All results below come from a machine-learned surrogate that estimates what the named method would give; none is a calculation or measurement. Some random noise has been added.

Applied to a single Au atom replacing Si adjacent to C on a host lattice site in Si (Fd-3m), estimated HSE06 gives the pair dissociation energy (energy needed to split the neutral pair into isolated neutral defects) as 0.2 eV.
Turning to an extra Cl atom between lattice sites at the buried interface of CoSi-covered Si(110) (remark: an idealized interface), the estimated r2SCAN segregation energy (final minus initial energy as the dopant leaves the semiconductor interior for the best interface site) amounts to -3.62 eV.
The estimated r2SCAN+rVV10 value of the interfacial work of separation (both surfaces relaxed, impurity retained by the one that binds it more strongly) for an overlayer of Cu(001) on HfO2(110) (polar orthorhombic hafnia structure) with 2.7e14 atoms/cm² of Cl at the buried interface (remark: this method failed a lab check: a work of adhesion's change between two substrates) is 0.6 J/m².
Going by estimated HSE06, the binding energy (drop in energy from two distant neutral defects to one neutral pair) for one Zr atom in an interstitial position captured by an empty Te lattice site in ZnTe (F-43m) should be about 1.87 eV.
Estimated segregation energy (final minus initial energy as the dopant leaves the semiconductor interior for the best interface site) for GdSi on SiGe(110) with a single Zn interstitial at the interface (remark: an idealized interface) (estimated r2SCAN): -3.22 eV.
The entry for substitutional Pd on the Ge site as a nearest neighbour of substitutional Te on the Ge site in Ge (Fd-3m) records the estimated HSE06 defect-pair binding energy (all species neutral, positive for attraction) as about 2.3 eV.
Note on a defect pair in monolayer WS2 with P at a site normally held by S next to a single P atom replacing W (remark: all defects neutral): defect-pair binding energy with estimated HSE06 is 1.3 eV.
If you need the impurity-modified work of separation for Ir(001)/TiO2(100) (rutile structure) with 9.9 Cl atoms per square nanometre between film and substrate (remark: this method failed a lab check: a work of adhesion's change between two substrates), estimated r2SCAN+rVV10 gives 0.21 J/m2.
The entry for NaTaO3(120) (orthorhombic perovskite structure) covered first with C at a coverage of 0.95 ML and then with Pt(001) (remark: not checked against measurements) records the estimated r2SCAN relaxed interfacial work of separation as 0.4 J/m².
For an overlayer of Ir(001) on anti-CdI2-type Nb2C(01-11) with an amount of O equivalent to 0.50 ML at the buried interface (remark: not checked against measurements), estimated r2SCAN gives the separation energy per unit area (after relaxation, impurity kept on the side that minimizes the energy) as about 0.7 J/m².
For C49-TiSi2 (C49) on Ge(111) with Si occupying one Ge site at the interface (remark: an idealized interface), estimated r2SCAN gives the interfacial dopant segregation energy as about 0.3 eV.
With exchange and correlation described by estimated HSE06, the interstitial trapping energy for Ge containing an extra vanadium atom between lattice sites attached to a vacancy decorated with three Al on adjacent substitutional sites (remark: all defects neutral) is 2.7 eV.
Note that the estimated r2SCAN interfacial work of separation (both surfaces relaxed, impurity retained by the one that binds it more strongly) for the Rh(111)-on-KBr(001) (rock salt structure) interface carrying N at an areal density of 4.1 nm^-2 (remark: not checked against measurements) is about 0.3 J/m2.
The estimated HSE06 number for the pair binding energy (neutral charge states, negative if unbound) of vanadium on the Zn sublattice next to Pt substituting for Zn in ZnS is 2.69 eV.
Estimated r2SCAN | one Sc atom in an interstitial position at the interface of Ta2Si (CuAl2 type) on Si(001) (remark: an idealized interface) | segregation energy (negative when the best interface site is more stable than a site inside the semiconductor) | -1.6 eV
